Compound & Space group & Theory & Shear modulus G [GPa] \\
\hline
RhNpPu₂Rb₅S₈ & Cmcm, #63 & ML-r²SCAN+rVV10 & 23 \\
Ru₅Nb₂SiB₂ & P4/mbm, #127 & ML-r²SCAN & 160 \\
W₂PtNi & Pmmn, #59 & ML-GGA-PBEsol & 130 \\
TaK₃Se₂S₂ & Fmm2, #42 & ML-r²SCAN+rVV10 & 9 \\
Pb₃NaO₆ & R3, #146 & ML-r²SCAN & 39 \\
Fe₂CsP₄ & I4/mmm, #139 & ML-r²SCAN & 55 \\
NiCo₇Fe₄N₄ & C222₁, #20 & ML-r²SCAN+rVV10 & 93 \\
C₃H₁₂N₁₂O₃ & P1̄, #2 & ML-r²SCAN+rVV10 & 8 \\
InLu₃TmNdO₉ & P1, #1 & ML-r²SCAN & 70 \\
La4TiBr5 & C2/m & ML-r²SCAN+rVV10 & 15 \\
FeLi₂Cs₂O₄ & P1̄, #2 & ML-r²SCAN & 18 \\
NbMg₂LaN₄ & I4̄2m, #121 & ML-r²SCAN & 48 \\
V₂La₅Sb & R3m, #160 & ML-r²SCAN & 17 \\
Zr4TiGaCo2Pt2 & Cm & ML-r²SCAN & 57 \\
AlGa₇N₈ & Cm, #8 & ML-r²SCAN & 116 \\
Ti8In9Ge2Pd5 & I4/mmm & ML-r²SCAN & 51 \\